These calculated values have been blurred a little, so none is exact.

The Q (diffusion) for W migration by the vacancy mechanism in Cu (Fm-3m, fcc, on Cu's site, paired with a vacancy of Cu), according to approximate r2SCAN meta-GGA, is 1.5 eV.
[approximate r2SCAN meta-GGA] The Q (diffusion) for Mg migration by the vacancy mechanism in Ru (P63/mmc, hcp, on Ru's site, paired with a vacancy of Ru) is about 5.35 eV.
Entry for W migration by the vacancy mechanism in Ru (P63/mmc, hcp, on Ru's site, paired with a vacancy of Ru): approximate r2SCAN meta-GGA Q (diffusion) = about 5.34 eV.
Q: What is the approximate r2SCAN meta-GGA Q (diffusion) for vacancy-assisted diffusion of substitutional gold on copper sites in fcc copper? A: about 1.88 eV.
Going by approximate r2SCAN meta-GGA, the Q (diffusion) for vacancy-assisted diffusion of substitutional ruthenium on silver sites in fcc silver should be about 2.46 eV.
The approximate r2SCAN meta-GGA result for the Q (diffusion) of Cu migration by the vacancy mechanism in W (Im-3m, bcc, on W's site, paired with a vacancy of W) is 5.39 eV.
The Q (diffusion) that approximate r2SCAN meta-GGA assigns to vacancy-assisted diffusion of substitutional silver on aluminum sites in fcc aluminum is about 1.04 eV.
The short answer is that the approximate r2SCAN meta-GGA Q (diffusion) for Ga migration by the vacancy mechanism in Ag (Fm-3m, fcc, on Ag's site, paired with a vacancy of Ag) is about 1.65 eV.
